Properties predicted by machine learning for possibly hypothetical materials (not calculations):

Formula  Functional  Remark  Effective work function (EWF) [eV]
crystalline Al3ScN4 on amorphous HfSiO4  ML-r²SCAN  a learned potential made the glass; this method failed a lab check  4.0
largely disordered RuZr/a-Al<sub>2</sub>O<sub>3</sub>, with 7 interfacial O atoms per nm²  ML-r²SCAN  a learned potential made the glass; this method failed a lab check  4.0
Ir<sub>3</sub>W/a-Al<sub>2</sub>O<sub>3</sub>, with 2 interfacial O atoms per nm²  ML-r²SCAN  a learned potential made the glass; this method failed a lab check  5.0
Nb<sub>3</sub>Lu/a-Al<sub>2</sub>O<sub>3</sub>, with 7 interfacial O atoms per nm²  ML-r²SCAN  a learned potential made the glass; this method failed a lab check  3.5